Approximate values from a learned model for materials that may not exist (not first-principles results).

interface of KTaO3 with Ca0.5Pb0.5SnO3, strained to KNbO3 (001) / an ML model of a dielectric-dependent hybrid with spin–orbit coupling (remark: this method failed a lab check) / electron barrier from the first layer into the second 0.43 eV
interface of β-(Al0.25Ga0.75)2O3 with β-(In0.25Ga0.75)2O3, strained to β-Ga2O3 (001) / an ML model of a dielectric-dependent hybrid with spin–orbit coupling (remark: this method failed a lab check) / electron barrier from the first layer into the second -0.72 eV
interface of β-Ga2O3 with β-(Al0.75In0.25)2O3, strained to β-Al1.25In0.5Ga0.25O3 (010) / an ML model of a dielectric-dependent hybrid with spin–orbit coupling (remark: this method failed a lab check) / electron barrier from the first layer into the second 0.83 eV
interface of CaSnO3 with CaHfO3, strained to Ba0.5Pb0.5TiO3 (001) / an ML model of a dielectric-dependent hybrid with spin–orbit coupling (remark: this method failed a lab check) / electron barrier from the first layer into the second 2.17 eV
interface of β-Ga2O3 with β-(Al0.75Ga0.25)2O3, strained to β-Ga2O3 (010) / an ML model of a dielectric-dependent hybrid with spin–orbit coupling (remark: this method failed a lab check) / electron barrier from the first layer into the second 1.46 eV
interface of β-Ga2O3 with β-Al0.75In0.5Ga0.75O3, strained to β-AlGaO3 (010) / an ML model of a dielectric-dependent hybrid with spin–orbit coupling (remark: this method failed a lab check) / electron barrier from the first layer into the second -0.13 eV
interface of BaZr0.75Ti0.25O3 with Ba0.5Pb0.5HfO3, strained to YInO3 (001) / an ML model of a dielectric-dependent hybrid with spin–orbit coupling (remark: this method failed a lab check) / electron barrier from the first layer into the second 0.43 eV
interface of KTa0.5Sb0.5O3 with Ba0.5Ca0.5Zr0.25Hf0.75O3, strained to NdGaO3 (001) / an ML model of a dielectric-dependent hybrid with spin–orbit coupling (remark: this method failed a lab check) / electron barrier from the first layer into the second 0.68 eV
interface of KNbO3 with La0.5Bi0.5Ga0.25Sc0.75O3, strained to PbSnO3 (001) / an ML model of a dielectric-dependent hybrid with spin–orbit coupling (remark: this method failed a lab check) / electron barrier from the first layer into the second 1.52 eV
interface of KNbO3 with Sr0.5Pb0.5HfO3, strained to Ba0.5Ca0.5HfO3 (001) / an ML model of a dielectric-dependent hybrid with spin–orbit coupling (remark: this method failed a lab check) / electron barrier from the first layer into the second 2.01 eV
interface of La0.5Bi0.5Sc0.5Y0.5O3 with KNbO3, strained to NaNbO3 (001) / an ML model of a dielectric-dependent hybrid with spin–orbit coupling (remark: this method failed a lab check) / electron barrier from the first layer into the second -1.94 eV
interface of PbHfO3 with SrZrO3, strained to LaAl0.25In0.75O3 (001) / an ML model of a dielectric-dependent hybrid with spin–orbit coupling (remark: this method failed a lab check) / electron barrier from the first layer into the second 1.29 eV